Predictions of a model fitted to DFT for materials that may not exist (not first-principles results)

Task: estimate the ML-r2SCAN shifted to the HSE06 gap result for Mg2BeO3 (P-62m).
Answer: refractive index along the c axis at 589 nm 1.68

Task: estimate the ML-r2SCAN+rVV10 shifted to the HSE06 gap result for K2PbBr4 (Pmc2_1).
Answer: refractive index along the c axis at 589 nm 1.95

Task: estimate the ML-r2SCAN shifted to the HSE06 gap result for trimagnesium diphosphide (Mg3P2) (P-3m1).
Answer: refractive index along the c axis at 589 nm 3.19

Task: estimate the ML-r2SCAN shifted to the HSE06 gap result for silver selenogallate (AgGaSe2) (I-42d).
Answer: refractive index along the c axis at 589 nm 2.98

Q: What does ML-r2SCAN shifted to the HSE06 gap give for Ra2GeS3F2 (Pnma)?
A: The refractive index along the c axis at 589 nm is 2.05.

Task: estimate the ML-r2SCAN shifted to the HSE06 gap result for KPbIF2 (Cmcm).
Answer: refractive index along the c axis at 589 nm 2.00

Task: estimate the ML-r2SCAN shifted to the HSE06 gap result for Sb4TeS5 (Pmn2_1).
Answer: refractive index along the c axis at 589 nm 4.49

Q: What does ML-r2SCAN+U shifted to the HSE06 gap give for Pb2UH8 (I4/mmm)?
A: The refractive index along the c axis at 589 nm is 2.67.

Q: What does ML-r2SCAN shifted to the HSE06 gap give for Ba5Ru2O9Cl2 (P6_3/mmc)?
A: The refractive index along the c axis at 589 nm is 2.09.

Task: estimate the ML-r2SCAN shifted to the HSE06 gap result for nitrate of potash (KNO3) (Pnma).
Answer: refractive index along the c axis at 589 nm 1.52

Task: estimate the ML-r2SCAN+rVV10 shifted to the HSE06 gap result for Cs2HfGe2O6 (R3c).
Answer: refractive index along the c axis at 589 nm 1.85

Q: What does ML-r2SCAN shifted to the HSE06 gap give for Ca2CuTiO6 (R3)?
A: The refractive index along the c axis at 589 nm is 3.40.

Q: What does ML-r2SCAN+U shifted to the HSE06 gap give for Sr2YCu2GaO7 (Ima2)?
A: The refractive index along the c axis at 589 nm is 2.35.

Task: estimate the ML-r2SCAN+rVV10 shifted to the HSE06 gap result for BaCaZnAs2 (Cmc2_1).
Answer: refractive index along the c axis at 589 nm 3.65

Q: What does ML-r2SCAN shifted to the HSE06 gap+SOC give for BiGaO3 (Pna2_1)?
A: The refractive index along the c axis at 589 nm is 2.36.

Q: What does ML-r2SCAN shifted to the HSE06 gap+SOC give for BaBiO2Cl (Cmcm)?
A: The refractive index along the c axis at 589 nm is 2.10.

Q: What does ML-r2SCAN+rVV10 shifted to the HSE06 gap give for Nb3SeCl7 (P3m1)?
A: The refractive index along the c axis at 589 nm is 2.46.

Task: estimate the ML-r2SCAN+U shifted to the HSE06 gap result for PbMnHfO6 (P-31c).
Answer: refractive index along the c axis at 589 nm 2.52

Task: estimate the ML-r2SCAN shifted to the HSE06 gap result for NbBO4 (I-4).
Answer: refractive index along the c axis at 589 nm 1.77

Task: estimate the ML-r2SCAN+rVV10 shifted to the HSE06 gap result for Sr5Sc2Se4S4 (P-6).
Answer: refractive index along the c axis at 589 nm 2.60

Task: estimate the ML-r2SCAN shifted to the HSE06 gap result for Dy3BeSbS7 (P6_3).
Answer: refractive index along the c axis at 589 nm 3.07

Task: estimate the ML-r2SCAN+rVV10 shifted to the HSE06 gap result for NaB6O6N12H30Br (R-3).
Answer: refractive index along the c axis at 589 nm 1.59

Task: estimate the ML-r2SCAN+rVV10 shifted to the HSE06 gap result for Rb3Au3As2 (R-3m).
Answer: refractive index along the c axis at 589 nm 3.37

Task: estimate the ML-r2SCAN+U shifted to the HSE06 gap result for SrCo2(PO4)2 (R-3).
Answer: refractive index along the c axis at 589 nm 1.76